Estimated by a model fitted to DFT

| Formula | Method | Remark | W_sep [J/m^2] |
|---|---|---|---|
| I4/mmm TiAl3(001) on Immm V3B4(001) | ML-r2SCAN+rVV10 | - | 4.13 |
| Fm-3m LiBr(110) on P4/nmm SnO(001) | ML-r2SCAN+rVV10 | - | 0.28 |
| CoSi2(111)–Sc(0001) interface | ML-r2SCAN+rVV10 | this method has passed no lab check, and failed one on pairs that react | 3.93 |
| I4/mmm TiH2(112) on Fm-3m Au(110) | ML-r2SCAN+rVV10 | - | 2.13 |
| Cmcm ZrGe2(010) on C2/m Ni3Sn4(001) | ML-r2SCAN+rVV10 | - | 2.26 |
| P-6m2 MoC(11-20) on Pm-3m NiAl(110) | ML-r2SCAN+rVV10 | - | 3.35 |
| MoB2(10−14)–Zn(0001) interface | ML-r2SCAN+rVV10 | this method has passed no lab check, and failed one on pairs that react | 2.05 |
| B-terminated AlB2(0001)–Cu3Au(111) interface | ML-r2SCAN+rVV10 | this method has passed no lab check, and failed one on pairs that react | 2.77 |
| In(101) on V2O5(001) (shcherbinaite structure) | ML-r2SCAN+rVV10 | this method failed a lab check: a work of adhesion's change between two substrates | 0.85 |
| P63/mmc Sr(0001) on P6/mmm SrAg5(10-10) | ML-r2SCAN+rVV10 | - | 1.52 |
| Cmcm Pd3Te2(110) on Cmc21 Rb2S3(100) | ML-r2SCAN+rVV10 | this method failed a lab check: work of separation | 0.76 |
| P63/mmc NbSe2(0001) on Fm-3m TbN(100) | ML-r2SCAN+rVV10 | this method failed a lab check: work of separation | 0.97 |
| P-6m2 WC(10-10) on Pm-3m CuAu3(100) | ML-r2SCAN+rVV10 | - | 3.42 |
| I4/mmm TiAl3(112) on Cmc21 Zn2PN3(100) | ML-r2SCAN+rVV10 | this method failed a lab check: work of separation | 2.02 |
| P-4m2 InGaSb2(100) [zincblende (110)] on I-42d CuAlS2(110) | ML-r2SCAN+rVV10 | - | 0.33 |
| P63mc MoN(10-10) on I41/amd YSi2(001) | ML-r2SCAN+rVV10 | - | 2.78 |
| Pm-3m ScPt3(100) on Pm-3m KMgF3(100) | ML-r2SCAN+rVV10 | this method failed a lab check: work of separation | 1.04 |
| F-43m AlAs(110) on Pnma Nd2S3(101) | ML-r2SCAN+rVV10 | - | 0.62 |
| Cmcm CaAg(111) on Pm-3m NdZn(110) | ML-r2SCAN+rVV10 | - | 1.62 |
| I-42m Cu2ZnSiTe4(103) on P63/mmc MoTe2(0001) | ML-r2SCAN+rVV10 | - | 0.25 |
| Pm-3m LaPb3(100) on P213 CoSi(100) | ML-r2SCAN+rVV10 | - | 2.15 |
| Pm-3n Nb3Sn(110) on P63/mmc Mg(10-10) | ML-r2SCAN+rVV10 | - | 2.56 |
| Pnma Cr3C2(001) on I4/mmm Pa(110) | ML-r2SCAN+rVV10 | - | 4.49 |
| P4/nmm BiOF(001) on P4/nmm LaSF(001) | ML-r2SCAN+rVV10 | - | 0.44 |